Neural-network predictions for materials that may not exist

Calculations on ScCo3Au3 (space group #176) with ML-r²SCAN yield an interband ε2 (0.5 eV) of 65. Calculations on Cu7Sn4Ag (space group #164) with ML-r²SCAN yield an interband ε2 (0.5 eV) of 104. Calculations on ScAl2Ni8IrRh4 (space group #139) with ML-r²SCAN yield an interband ε2 (0.5 eV) of 99. With ML-r²SCAN, we obtain for PtRu5Au2 (space group I4/mmm) an interband ε2 (0.5 eV) of 178. Calculations on Tb5ScSe4 (space group #71) with ML-r²SCAN yield an interband ε2 (0.5 eV) of 54. Calculations on Ag3Au4Zn2 (space group #12) with ML-r²SCAN yield an interband ε2 (0.5 eV) of 89. Calculations on GaTiAgAu (space group F-43m) with ML-r²SCAN yield an interband ε2 (0.5 eV) of 19.3. Calculations on NbW2CuS8 (space group #25) with ML-r2SCAN+rVV10 yield an interband ε2 (0.5 eV) of 8.1. With ML-r²SCAN, we obtain for TiIrNiGa (space group F-43m) an interband ε2 (0.5 eV) of 47. With ML-r²SCAN, we obtain for YAl2Sc2 (space group #63) an interband ε2 (0.5 eV) of 43.9. Calculations on CaNb4Sb3 (space group P4/mmm) with ML-r2SCAN+rVV10 yield an interband ε2 (0.5 eV) of 36.8. Calculations on Pt7Ge2Cr2 (space group Cmmm) with ML-r²SCAN yield an interband ε2 (0.5 eV) of 72. With ML-r²SCAN, we obtain for Ba6GaPdPt16 (space group #166) an interband ε2 (0.5 eV) of 48. With ML-r²SCAN, we obtain for Ba7Pu2Co14Si10C7 (space group P3m1) an interband ε2 (0.5 eV) of 34.3. Calculations on U5Mn3Ge16As3 (space group #12) with ML-r²SCAN yield an interband ε2 (0.5 eV) of 64. Calculations on Y2Pt2Ge (space group #71) with ML-r²SCAN yield an interband ε2 (0.5 eV) of 35.7.